Estimated by a model fitted to DFT

At the ML-estimated r²SCAN+rVV10 level, P42/mnm IrO2(100) on R-3c GaBO3(10-11) (remark: this method failed a lab check: work of separation) shows a work of separation of 1.26 J/m².
According to ML-estimated r²SCAN+rVV10, Fm-3m Au(110) on P63/m LaBr3(10-10) (remark: this method failed a lab check: work of separation) has a work of separation of 0.45 J/m².
At the ML-estimated r²SCAN+rVV10 level, dysprosium(10-10) deposited on barium orthostannate (001) (remark: this method failed a lab check: work of separation) shows a work of separation of 1.42 J/m².
According to ML-estimated r²SCAN+rVV10, molybdenum diselenide (0001) deposited on ruthenium diphosphide (001) has a work of separation of 0.85 J/m².
At the ML-estimated r²SCAN+rVV10 level, copper gallium sulfide (110) deposited on thulium oxyiodide (001) shows a work of separation of 0.23 J/m².
According to ML-estimated r²SCAN+rVV10, cubic cadmium selenide (110) deposited on potassium bismuthide (0001) has a work of separation of 0.57 J/m².
At the ML-estimated r²SCAN+rVV10 level, dicobalt boride (110) deposited on YGa2(11-20) shows a work of separation of 4.03 J/m².
According to ML-estimated r²SCAN+rVV10, nickel carbide (01-12) deposited on SrGeTeO6(0001) (remark: this method failed a lab check: work of separation) has a work of separation of 1.24 J/m².
At the ML-estimated r²SCAN+rVV10 level, LaMg2(100) deposited on titanium monosilicide (001) shows a work of separation of 2.27 J/m².
According to ML-estimated r²SCAN+rVV10, silver indium selenide (103) deposited on zinc telluride (110) has a work of separation of 0.42 J/m².
At the ML-estimated r²SCAN+rVV10 level, copper(111) deposited on SrMg2Bi2(10-11) (remark: this method failed a lab check: work of separation) shows a work of separation of 1.32 J/m².
At the ML-estimated r²SCAN+rVV10 level, rhombohedral lanthanum aluminate (11-20) deposited on Hf2N2S(0001) shows a work of separation of 1.44 J/m².
At the ML-estimated r²SCAN+rVV10 level, YGe(010) deposited on Pb2OClF(111) (remark: this method failed a lab check: work of separation) shows a work of separation of 1.59 J/m².
According to ML-estimated r²SCAN+rVV10, P21/m Nb2Se3(10-1) on I4/mmm Sm2O2Te(103) (remark: this method failed a lab check: work of separation) has a work of separation of 0.66 J/m².
At the ML-estimated r²SCAN+rVV10 level, sodium(110) deposited on hafnium(10-11) shows a work of separation of 1.19 J/m².
At the ML-estimated r²SCAN+rVV10 level, actinium(100) deposited on silicon diselenide (010) (remark: this method failed a lab check: work of separation) shows a work of separation of 1.22 J/m².